Properties predicted by machine learning for possibly hypothetical materials (not first-principles results)

ML-r²SCAN with HSE06's shift run on amorphous Zn63B25W12 oxide (remark: a learned potential made the glass; this method failed a lab check) finished: estimated Tauc gap = 3.94 eV
ML-r2SCAN run on CsNa₃Li₁₂Si₄O₁₆ (I4/m, #87) finished: bulk modulus = 75 GPa
ML-r2SCAN run on Nd₂O₃ (01-12) (R-3c, #167) (remark: 4f levels left out) finished: ionization energy = 4.39 eV
ML-r²SCAN+rVV10 with HSE06 band edges run on hexagonal NbN(10-10) on a RhF₃(01-12) substrate (remark: this method failed a lab check) finished: electron barrier = 1.46 eV
ML-r²SCAN+U run on CaCo₇F₁₆ (I422, #97) (remark: without LO-TO splitting) finished: highest zone-center phonon frequency = 489 cm-1
ML-r2SCAN run on Tl₂Hf₂O₅ (P-1, #2), O_Hf + Hf_O antisite pair, charge: 0 finished: energy to exchange two nearby atoms = 8.56 eV
ML-r²SCAN with HSE06 band edges run on HfO₂ (C2/c, #15), O monovacancy (VO), in the growth limit that most favours this defect (remark: further charges may be stable) finished: formation energy with Fermi level in mid gap = -0.42 eV
ML-r²SCAN, quasi-harmonic to first order run on Be4CN (C2/c) finished: mean linear thermal expansion at 300 K by r2SCAN = 8.7 10⁻⁶/K
ML-r²SCAN+rVV10 with HSE06 band edges run on R-3m PtTe(0001) on Pbam PbZrO3(011), fit 2 (remark: this method failed a lab check) finished: electron barrier = 1.74 eV
ML-r2SCAN run on RbCu₄P₂ (11-23) (R-3m, #166) finished: surface energy = 0.69 J/m2
ML-r²SCAN+rVV10 run on C₁₄H₉ClF₂O₂S (P-1, #2) finished: shear modulus = 5.2 GPa
ML-HSE06+SOC run on interface of GeSn (Sn fraction 0.125) with SiGe (Ge fraction 0.5) (substrate: Si(110)) (remark: this method failed a lab check) finished: electron barrier from the first layer into the second = 0.23 eV
ML-r²SCAN and r²SCAN+rVV10 run on Cs₃Rb₆At₂BrO₃ (Pnma, #62) finished: electronic permittivity = 3.11
ML-r2SCAN run on Ca₂Ti₂Ni (C2/c, #15), neutral Ti monovacancy (VTi), Ti-rich finished: formation energy = 1.52 eV
ML-r²SCAN+rVV10 run on Fd-3m La2Zr2O7(110) on Pbcn BiVO4(010) (remark: this method failed a lab check) finished: work of separation = 0.80 J/m²
ML-r²SCANh run on Cs₃PmSb₃S₁₁ (P1, #1) (remark: without LO-TO splitting) finished: highest zone-center phonon frequency = 469 cm-1